1. monoclinic Ge2O8V3 (space group C2/m): ML-r²SCAN+U highest phonon frequency 790 cm-1
2. orthorhombic Ni3Pt5 (space group Cmmm): ML-r2SCAN Poisson ratio 0.33